Machine-learning estimates, not calculations

## Im-3m K(110)/Fd-3m LaRu2(111)
surrogate r2SCAN+rVV10 results
ideal work of separation (W_sep): 0.72 J/m²

## Fm-3m Ir(100) on Pm-3m ZrRu(110)
surrogate r2SCAN+rVV10 results
ideal work of separation (W_sep): 5.89 J/m²

## Pm-3m NbRh3(100)/P6_3/mmc GaSe(0001)
surrogate r2SCAN+rVV10 results
remark: this method failed a lab check: work of separation
ideal work of separation (W_sep): 1.33 J/m²

## I-42d CuGaS2(110)/I-42m Cu2HgGeS4(110)
surrogate r2SCAN+rVV10 results
ideal work of separation (W_sep): 0.97 J/m²

## Pnma Sr2Sn(100) on Pnma NaMgF3(010)
surrogate r2SCAN+rVV10 results
ideal work of separation (W_sep): 0.71 J/m²

## P63/mmc Nb2GaC(0001) on I-42m Ag2BaGeS4(110)
surrogate r2SCAN+rVV10 results
remark: this method failed a lab check: work of separation
ideal work of separation (W_sep): 2.74 J/m²

## Pm-3m PrMg(100)/Fdd2 Y3Ge5(001)
surrogate r2SCAN+rVV10 results
ideal work of separation (W_sep): 2.18 J/m²

## Fm-3m Ag(111) on Fm-3m YH2(111)
surrogate r2SCAN+rVV10 results
ideal work of separation (W_sep): 1.56 J/m²

## I-42d ZnSnSb2(101)/F-43m TbNiSb(110)
surrogate r2SCAN+rVV10 results
ideal work of separation (W_sep): 1.36 J/m²

## Fm-3m Na2O(110)/R-3m KPrO2(10-14)
surrogate r2SCAN+rVV10 results
ideal work of separation (W_sep): 0.78 J/m²

## film of La(001) on CaF2(110) (fluorite structure)
surrogate r2SCAN+rVV10 results
remark: this method failed a lab check: a work of adhesion's change between two substrates
separation work: 0.62 J/m²

## Rh(111) on CeO2(111) (fluorite structure)
surrogate r2SCAN+rVV10 results
remark: this method failed a lab check: a work of adhesion's change between two substrates
separation work: 1.68 J/m²